| formula | symmetry | system | functional | remark | result |
|---|---|---|---|---|---|
| BAsO4 | I-4, #82 | - | ML-GW (G0W0 from r2SCAN) | - | estimated band gap 8.59 eV |
| Sc2SnSe5 | P-1, #2 | - | ML-r2SCAN+rVV10 | - | effective mass of a hole (m*h) 0.66 m_e |
| orthorhombic Bi2O2S(021) with a cubic Ta(110) overlayer | - | - | ML-r2SCAN+rVV10 with HSE06 band edges | this method failed a lab check | electron injection barrier -0.56 eV |
| CrGaCo2 | Ama2, #40 | - | ML-r²SCAN | - | formation energy from the elements 0.00 eV atom⁻¹ |
| BaZrSi2 | Amm2 | - | an ML model of the bands' velocities (r2SCAN, with PBEsol's spin-orbit correction) | - | unscreened plasma frequency ωp from the r²SCAN functional 2.59 eV |
| junction between Ge0.90625Sn0.09375 and ZnSe, coherently strained to (110)-oriented Ge | - | - | ML-HSE06+SOC | this method failed a lab check | electron barrier from Ge0.90625Sn0.09375 into ZnSe 0.19 eV |
| Ni-doped Au at 900 K | - | - | ML-r²SCAN | - | Gibbs energy of GB segregation -0.18 eV |
| amorphous Ge43S29Sb28 | - | - | ML-r2SCAN+rVV10 | a learned potential made the glass | formation energy -0.02 eV atom⁻¹ |
| LaCoIn2Bi | I4_1/amd, #141 | - | ML-r2SCAN+rVV10 | - | estimated band gap 0.00 eV |
| C13H3PdBr6F2P2S | P-1, #2 | - | ML-r2SCAN+rVV10 | - | electron effective mass 5.7 m_e |
| crystalline Cu3HfN4/amorphous ZrO2 stack, with 7 interfacial O atoms per nm² | - | - | ML-r²SCAN | a learned potential made the glass; this method failed a lab check | Φm,eff 4.87 eV |
| junction between LaGa0.5Sc0.5O3 and Ba0.5Sr0.5TiO3, coherently strained to (001)-oriented SrSnO3 | - | - | an ML model of a dielectric-dependent hybrid+SOC | this method failed a lab check | hole barrier from LaGa0.5Sc0.5O3 into Ba0.5Sr0.5TiO3 -0.35 eV |
| V2Ta3H10 | P-43m | neutral H vacancy, H-rich | ML-r²SCAN | - | E_form 0.34 eV |
| Ni2InRhO5 | Cmc21 | - | ML-r²SCAN | - | shear modulus μ 62 GPa |
| junction between In0.3125Ga0.6875P and In0.0625Al0.75Ga0.1875As0.3125P0.6875, coherently strained to (001)-oriented GaAs | - | - | ML-HSE06+SOC | this method failed a lab check | hole barrier from In0.3125Ga0.6875P into In0.0625Al0.75Ga0.1875As0.3125P0.6875 0.23 eV |
| NaCu5O2(TeO3)2Cl3 | Pnma, #62 | - | ML-r2SCAN+U | - | estimated band gap 1.66 eV |
| amorphous Se70As15Te15 | - | - | ML-r2SCAN+D3 | a learned potential made the glass | formation energy 0.06 eV atom⁻¹ |
| SrAuSc | P-6m2 | - | ML-r²SCAN | - | shear modulus μ 13.9 GPa |
| AgW2SbO6 | R-3 | (21-34) surface | ML-r²SCAN | - | surface formation energy 0.57 J m⁻² |
| amorphous Si0.65Al0.21La0.14O1.11N0.48 | - | - | ML-r2SCAN with HSE06's shift | a learned potential made the glass; this method failed a lab check | estimated optical band gap Eg from the Tauc plot 5.26 eV |
| Zr6Co2PSe8O3 | Cmc2_1, #36 | - | ML-HSE06 | - | estimated band gap 0.13 eV |
| Al | Fm-3m | dilute As solute | ML-r²SCAN | - | dissolution energy from the elemental solute 0.78 eV |
| Mg3Sb2As4 | I4_122, #98 | vacant arsenic site | ML-r2SCAN+rVV10 with HSE06 band edges | further charges may be stable | trap level Et − Ev (+/0) 0.86 eV |
| Tl3P4Au2Cl9 | Pmm2, #25 | - | ML-r²SCAN | - | formation energy from the elements -0.81 eV atom⁻¹ |